amorphous 72.6TiO2·27.4Al2O3 by ML-r²SCAN+rVV10 (remark: a learned potential made the glass) → cation coordination number (mean) 5.24
orthorhombic Cr6HfCo2 (No. 71) by ML-r²SCAN → interband part of Im ε(ω) at a photon energy of 1.25 eV 35.1
Sr2TeP4SeO14 (P1) by ML-r²SCAN → estimated E_g^SOC 3.42 eV
monoclinic Nb4Zn (No. 12) by ML-r²SCAN → luminous transmittance T_lum for a 10 nm thin film 18.4 %
orthorhombic Ti3Mn4N4 (No. 71) by ML-r²SCAN → magnetization M 0.001 Bohr magnetons per atom
V6MoGe (Pm-3) by ML-r²SCAN → DOS spin polarization at E_F -4 %
rhombohedral TcI3 (No. 166) by ML-r²SCAN+rVV10 → estimated slope of the minimum direct gap vs. ln(V/V_0) 0.85 eV
tetragonal MgHgZn2Se4 (No. 121) by ML-r²SCAN → phonon free energy F_ph(200 K) -3.4 meV per atom